None of the values below was calculated or measured; each is a machine-learned estimate of what the named method would yield. Some random noise has been added.

The value we adopt for the surrogate r2SCAN segregation energy (final minus initial energy as the dopant leaves the semiconductor interior for the best interface site) of the Pd<sub>3</sub>B/Si(100) heterointerface hosting the nitrogen-on-Si substitution (remark: an idealized interface) is about -2.2 eV.
The table lists the surrogate HSE06 binding energy of the complex (energy released on pairing) for neutral pair from neutral constituents for the molybdenum–zinc complex (Mo_i–Zn_i) in 3C-SiC (F-43m, No. 216) as 1.74 eV.
We consider Nb(110)/corundum-structured Al<sub>2</sub>O<sub>3</sub>(11-20) with hydrogen impurities at 4.2e14 cm⁻² between film and substrate (remark: this method failed a lab check: a work of adhesion's change between two substrates), for which the surrogate r²SCAN+rVV10 relaxed separation work is about 1.93 J/m².
Result for Mg<sub>Ge</sub>-O<sub>i</sub> in zinc-blende SiGe (alloy with ordered site occupancy), surrogate HSE06 level, binding energy for neutral defects (energy released on pairing): 1.87 eV.
Within surrogate r2SCAN, the minimum segregation energy (interface minus semiconductor interior, at the most favourable site) for an interstitial titanium atom in the interfacial region of ScNi<sub>2</sub>Ga/Si(100) (remark: an idealized interface) comes to -1.4 eV.
